Surrogate-model predictions

cubic Pd3Sn(111) on an α-Al(111) substrate / surrogate r2SCAN+rVV10 / work per unit area to separate the interface into two free surfaces 3.32 J m-2
hexagonal Ti2InN(10-10) on a titanium dioxide (100) [P4_2/mnm] substrate / surrogate r2SCAN+rVV10 (remark: this method failed a lab check: work of separation) / work per unit area to separate the interface into two free surfaces 1.48 J m-2
Co(0001) on LiYF4(101) (scheelite structure) / surrogate r2SCAN+rVV10 (remark: this method failed a lab check: a work of adhesion's change between two substrates) / reversible work per unit area to separate the interface into two free surfaces 0.48 J m-2
tetragonal titanium trialuminide (101) on a cubic niobium-tin(100) substrate / surrogate r2SCAN+rVV10 / work per unit area to separate the interface into two free surfaces 3.53 J m-2
hexagonal aluminum diboride (0001) on a hexagonal tungsten diselenide (0001) substrate / surrogate r2SCAN+rVV10 (remark: this method failed a lab check: work of separation) / work per unit area to separate the interface into two free surfaces 0.33 J m-2
yttrium(0001) in contact with rock salt-structured niobium nitride (001) / surrogate r2SCAN+rVV10 (remark: this method has passed no lab check, and failed one on pairs that react) / reversible work per unit area to separate the interface into two free surfaces 2.68 J m-2
orthorhombic barium carbonate (001) on a cubic gallium phosphide (110) substrate / surrogate r2SCAN+rVV10 / work per unit area to separate the interface into two free surfaces 0.37 J m-2
CuAu-type NbIr(101) on a body-centered cubic sodium(110) substrate / surrogate r2SCAN+rVV10 / work per unit area to separate the interface into two free surfaces 1.41 J m-2